Surrogate-model predictions

When Fm-3m LiBr(110) on top of Cc Ga2Se3(010) is calculated with ML-predicted r²SCAN+rVV10, the work of separation is 0.63 J/m^2. We ran ML-predicted r²SCAN+rVV10 on the Ti(0001)–rock salt-type NaCl(110) interface (remark: this method failed a lab check: a work of adhesion's change between two substrates) and found that its work of separation is 0.87 J/m^2. When CuZn(110) on YAlO3(010) (orthorhombic perovskite structure) is calculated with ML-predicted r²SCAN+rVV10 (remark: this method failed a lab check: a work of adhesion's change between two substrates), the work of separation is 1.78 J/m^2. We ran ML-predicted r²SCAN+rVV10 on Fm-3m Ag(111) on top of I4/mmm Ba2PbO4(110) (remark: this method failed a lab check: work of separation) and found that its work of separation is 0.99 J/m^2. We ran ML-predicted r²SCAN+rVV10 on P63/mcm Zr5Al3C(10-10) on top of Pnnm PtGe2(110) and found that its work of separation is 2.85 J/m^2. When P6/mmm TaB2(0001) on top of P63/mmc Os(10-10) is calculated with ML-predicted r²SCAN+rVV10, the work of separation is 6.63 J/m^2. We ran ML-predicted r²SCAN+rVV10 on P63/mmc Zr(10-10) on top of Cmmm Ta5B6(010) and found that its work of separation is 5.2 J/m^2. When P-6m2 ZrTe(10-11) on top of P-3m1 MgBr2(0001) is calculated with ML-predicted r²SCAN+rVV10 (remark: this method failed a lab check: work of separation), the work of separation is 0.43 J/m^2. We ran ML-predicted r²SCAN+rVV10 on Fm-3m TbTe(100) on top of Pnnm In4Se3(010) (remark: this method failed a lab check: work of separation) and found that its work of separation is 0.41 J/m^2. We ran ML-predicted r²SCAN+rVV10 on the NiAl(110)–V-terminated cubic perovskite-type SrVO3(001) interface (remark: this method has passed no lab check, and failed one on pairs that react) and found that its work of separation is 1.49 J/m^2. We ran ML-predicted r²SCAN+rVV10 on I41md NbAs(101) on top of Fm-3m Pd(100) and found that its work of separation is 3.72 J/m^2. When Im-3m Na(100) on R-3m Bi(01-12) is calculated with ML-predicted r²SCAN+rVV10, the work of separation is 0.82 J/m^2. We ran ML-predicted r²SCAN+rVV10 on P3121 BaZnO2(01-12) on Fm-3m CaSe(100) and found that its work of separation is 1.24 J/m^2. We ran ML-predicted r²SCAN+rVV10 on P2/c GdTaO4(11-1) on top of Immm Sr2PdO3(101) and found that its work of separation is 0.86 J/m^2. When Fm-3m Rh(100) on P42/mnm MnF2(110) is calculated with ML-predicted r²SCAN+rVV10 (remark: this method failed a lab check: work of separation), the work of separation is 0.83 J/m^2. When P-6m2 MoP(10-11) on top of Fddd SrN6(001) is calculated with ML-predicted r²SCAN+rVV10 (remark: this method failed a lab check: work of separation), the work of separation is 1.08 J/m^2. We ran ML-predicted r²SCAN+rVV10 on P-62m Pd2Ge(10-10) on top of Fm-3m ThSe(100) and found that its work of separation is 2.35 J/m^2. When Pa-3 PdSb2(111) on P-3m1 SrMg2Sb2(0001) is calculated with ML-predicted r²SCAN+rVV10 (remark: this method failed a lab check: work of separation), the work of separation is 1.58 J/m^2. We ran ML-predicted r²SCAN+rVV10 on Fm-3m Co(110) on P63/mmc Nb2GaC(0001) and found that its work of separation is 4.72 J/m^2. When Fm-3m NbN(100) on top of Im-3m Mo(111) is calculated with ML-predicted r²SCAN+rVV10, the work of separation is 3.06 J/m^2. When P63/mmc Mg(0001) on top of P21/m MoTe2(001) is calculated with ML-predicted r²SCAN+rVV10, the work of separation is 0.6 J/m^2. When Cmc21 WP2(010) on R-3m AgInO2(01-12) is calculated with ML-predicted r²SCAN+rVV10 (remark: this method failed a lab check: work of separation), the work of separation is 1.31 J/m^2. When Pnma CsPbBr3(010) on Pnnm In4Se3(100) is calculated with ML-predicted r²SCAN+rVV10, the work of separation is 0.49 J/m^2. When Fm-3m La(110) on top of P63/mmc Ti2GaC(0001) is calculated with ML-predicted r²SCAN+rVV10, the work of separation is 2.63 J/m^2.